These calculated values have been blurred a little, so none is exact.

The short answer is that the approximate DFT-HSE06 (-1/-3) charge transition level above the VBM for P on Si's site next to a vacancy of Si in α-quartz SiO2 (P3221) (remark: P_Si–v_Si(-1) has rearranged away from the named sites; the host may rearrange around P_Si–v_Si(-1); P_Si–v_Si(-3) may not be converged) is about 5.65 eV.
In the case of BP(100) (F-43m)/K2SnCl6(100) (Fm-3m), the work of separation from approximate r2SCAN+rVV10 is 0.23 J/m².
The approximate DFT-r2SCAN prediction for the (0/-1) charge transition level above the VBM of the (v_O + Sc_Hf) complex in monoclinic HfO2 (P21/c, No. 14) is 3.09 eV.
For CaZrO3(010) (Pnma) on FeP2(101) (Pnnm), approximate r2SCAN+rVV10 with HSE06 band edges gives the band offset CBM(CaZrO3) − CBM(FeP2) as about 1.4 eV.
For a system consisting of diffusion of Ta-site Ti via Ta vacancies in bcc Ta, the approximate DFT-r2SCAN migration barrier in all three dimensions is about 1.0 eV.
In this work, the (-1/-2) charge transition level above the VBM for the (v_C + Si_C) complex in C (Fd-3m, No. 227) at the approximate DFT-HSE06 level is 2.1 eV.
The approximate DFT-HSE06 E_bind (positive if bound) for N_O^+4 + P_Si^+1 -> (N_O–P_Si)^+5 for N on O's site next to P on Si's site in ZrSiO4 (I41/amd) (remark: N_O–P_Si(+5) may not be converged; the host may rearrange around N_O–P_Si(+5); the host may rearrange around N_O(+4)) is -1.80 eV.
Within the approximate PBE0 approximation, the (0/-2) charge transition level above the VBM for the (H_i + Al_Si) complex in zircon-type ZrSiO4 takes the value 5.11 eV.
Approximate r2SCAN+rVV10 with HSE06 band edges band offset VBM(In2Se3-oct) − VBM(HfS2) for HfS2 on In2Se3-oct (remark: this method failed a lab check: barrier for holes): about 0.04 eV.
For Ga_i migration in wurtzite BeO (singly positive), the migration energy for two-dimensional diffusion in the (0 0 1) plane expected from approximate DFT-r2SCAN is 1.71 eV.
For interstitial H next to interstitial H in wurtzite GaN (P63mc), the E_bind (positive if bound) for neutral defects expected from approximate DFT-HSE06 is 2.68 eV.
The value we adopt for the approximate r2SCAN with HSE06 band edges Schottky barrier to the valence band of a film of VH2 on InGaAs2(001) (remark: this method failed its lab check) is about 0.20 eV.
For La_i migration in 4H-SiC (triply positive), the migration energy for two-dimensional diffusion in the (0 0 1) plane at the approximate DFT-r2SCAN level of theory is about 2.9 eV.
The value we adopt for the approximate DFT-HSE06 E_bind (positive if bound) for neutral defects of the (v_O + Hf_Al) complex in rhombohedral perovskite LaAlO3 is 0.24 eV.
System: a film of YH2 on β-Ga2O3(100) (remark: this method failed its lab check); functional: approximate r2SCAN with HSE06 band edges; Schottky barrier to the valence band: about 4.2 eV.
Here the activation barrier for migration along the (1 0 0) plane (upper bound) for diffusion of Al-site La via Al vacancies in θ-Al2O3 (triply negative) (remark: The r2SCAN search in the smaller supercell gave a path whose top lies 0.3 eV above this path's highest saddle in that same cell) is given by approximate DFT-r2SCAN as 3.14 eV.
In the approximate DFT-r2SCAN description of Mg_Al or Mg_Ga at the AlAs/GaAs(001) interface (areal density 1.56 × 10¹⁴ cm⁻²), the E(solute at interface) − E(solute in bulk GaAs) is 0.01 eV.
